Surrogate-model predictions

According to estimated HSE06, the K–F complex (K_i–F_i) in baddeleyite-type hafnium oxide (remark: shallow levels aren't counted) has an E_CBM - E(0/+1) of 4.66 eV. According to surrogate HSE06, the vacancy–I complex (V_O–I_O) in monoclinic zirconia (remark: shallow levels aren't counted) has an E_CBM - E(+2/+3) of 1.43 eV. According to estimated HSE06, the La–Ga complex (La_Al–Ga_Al) in alpha-alumina (R-3c, no. 167) (remark: shallow levels aren't counted) has an E_CBM - E(0/+1) of 7.24 eV.